Machine-learning estimates, not calculations

We ran estimated r2SCAN+rVV10 on cubic ScPt3 (111)/antifluorite Na2Te (111) (remark: this method failed a lab check: work of separation) and found that its interfacial work of separation is 0.9 J m-2.
When fluorite-type NiSi2 (110)/cubic CoAl (100) is calculated with estimated r2SCAN+rVV10, the interfacial work of separation is 4.8 J m-2.
We ran estimated r2SCAN+rVV10 on P4/mbm V3B2(201) on Fm-3m Li2Te(110) (remark: this method failed a lab check: work of separation) and found that its interfacial work of separation is 1.3 J m-2.
We ran estimated r2SCAN+rVV10 on Im-3m Fe(100) on Fm-3m SrS(100) (remark: this method failed a lab check: work of separation) and found that its interfacial work of separation is 0.9 J m-2.
When fcc Pt (100)/hexagonal Cd (0001) is calculated with estimated r2SCAN+rVV10, the interfacial work of separation is 3.4 J m-2.
We ran estimated r2SCAN+rVV10 on tetragonal BaNb4O6 (001)/tetragonal TaO2 (100) and found that its interfacial work of separation is 1.2 J m-2.
We ran estimated r2SCAN+rVV10 on α-V3S (110)/tetragonal Nb4N5 (001) and found that its interfacial work of separation is 2.4 J m-2.
When fcc Co (100)/hexagonal Li3P (10-10) is calculated with estimated r2SCAN+rVV10 (remark: this method failed a lab check: work of separation), the interfacial work of separation is 1.8 J m-2.
We ran estimated r2SCAN+rVV10 on Pm-3m TmMg(110) on Pm-3m NbRh3(111) and found that its interfacial work of separation is 3.8 J m-2.
We ran estimated r2SCAN+rVV10 on P42/mnm V8N(100) on Pm-3m TbZn(110) and found that its interfacial work of separation is 3.5 J m-2.
When rock-salt HoS (100)/trigonal Er2O2Se (01-11) is calculated with estimated r2SCAN+rVV10 (remark: this method failed a lab check: work of separation), the interfacial work of separation is 1.4 J m-2.
We ran estimated r2SCAN+rVV10 on Pm-3m Ti3AlC(100) on Pa-3 PdAs2(110) and found that its interfacial work of separation is 2.8 J m-2.
We ran estimated r2SCAN+rVV10 on P42/mnm FeGa3(111) on F-43m InAs(111)A and found that its interfacial work of separation is 1.7 J m-2.
We ran estimated r2SCAN+rVV10 on I41/a SrMoO4(001) on I-42m Ag2ZnSnS4(001) and found that its interfacial work of separation is 0.6 J m-2.
We ran estimated r2SCAN+rVV10 on Im-3m Li(110) on Pnma CoB(001) and found that its interfacial work of separation is 2.6 J m-2.
When hexagonal VB2 (10-12)/hexagonal MoTe2 (0001) is calculated with estimated r2SCAN+rVV10 (remark: this method failed a lab check: work of separation), the interfacial work of separation is 1.1 J m-2.
We ran estimated r2SCAN+rVV10 on Pb (001)/Sr-ended SrMoO3 (001) (remark: this method has passed no lab check, and failed one on pairs that react) and found that its interfacial work of separation is 0.7 J m-2.
When tetragonal YSi2 (001)/orthorhombic BaTiO3 (100) is calculated with estimated r2SCAN+rVV10 (remark: this method failed a lab check: work of separation), the interfacial work of separation is 1.6 J m-2.
We ran estimated r2SCAN+rVV10 on Cr (110)/B-ended MgB2 (10−14) (remark: this method has passed no lab check, and failed one on pairs that react) and found that its interfacial work of separation is 3 J m-2.
When tetragonal Nb21S8 (100)/body-centered tetragonal In (101) is calculated with estimated r2SCAN+rVV10, the interfacial work of separation is 2.1 J m-2.
When Fd-3m Fe3O4(100) on I-42d ZnSnP2(100) is calculated with estimated r2SCAN+rVV10 (remark: this method failed a lab check: work of separation), the interfacial work of separation is 0.8 J m-2.
We ran estimated r2SCAN+rVV10 on Pm-3m HoTl(111) on Fd-3m PrPt2(111) and found that its interfacial work of separation is 3.5 J m-2.
We ran estimated r2SCAN+rVV10 on fcc Au (110)/orthorhombic RuP2 (010) (remark: this method failed a lab check: work of separation) and found that its interfacial work of separation is 2.2 J m-2.
When Fm-3m LaTe(100) on Pm-3m ErMg(100) is calculated with estimated r2SCAN+rVV10, the interfacial work of separation is 1.3 J m-2.